The numbers that follow are not calculations or measurements: all are machine-learned estimates of what the specified method would give. Some random noise has been added.

For reference, the ML-HSE06 neutral binding energy (referenced to the two isolated neutral defects, positive if pairing is favoured) for vanadium at an interstitial site immediately neighbouring Se at a site normally held by S in MoS2 (P63/mmc) is about 0.5 eV.
Question: For the Cu interstitial immediately neighbouring P occupying one O site in litharge-type SnO, what is the pairing energy (isolated neutral defects minus neutral pair, positive if bound) in ML-HSE06? Answer: 1.08 eV.
When a complex of a single Se atom replacing S and a single H atom replacing S at nearest-neighbour separation in monolayer MoS2 is treated with ML-HSE06, the association energy (energy released on pairing, with all species neutral) is about 0.4 eV.
For vanadium at a site normally held by Mg as a nearest neighbour of substitutional Ge on the Mg site in MgO (Fm-3m), the binding energy (separated minus paired, all defects neutral) at the ML-HSE06 level of theory is 1.40 eV.
Our ML-HSE06 estimate of the pair dissociation energy (energy needed to split the neutral pair into isolated neutral defects) for a complex of an extra W atom between lattice sites and H at a site normally held by O at nearest-neighbour separation in monoclinic ZrO2 is 2.26 eV.
